Surrogate-model predictions

surrogate r2SCAN+rVV10 gives LiBr(100) (Fm-3m) with a Sn(100) (I41/amd) overlayer (remark: this method failed a lab check: work of separation) a work of separation of 0.29 J/m².
surrogate r2SCAN+rVV10 gives a Pt(001) coating on anti-CdI2-type Ta2C(01−11) (remark: this method has passed no lab check, and failed one on pairs that react) a work of separation of 5.06 J/m².
surrogate r2SCAN+rVV10 gives ZnRh2O4(110) (Fd-3m) with an YZn(110) (Pm-3m) overlayer (remark: this method failed a lab check: work of separation) a work of separation of 4.62 J/m².
surrogate r2SCAN+rVV10 predicts that CdSnAs2(100) (I-42d) with a NbAs(101) (I41md) overlayer (remark: this method failed a lab check: work of separation) has a work of separation of 1.72 J/m².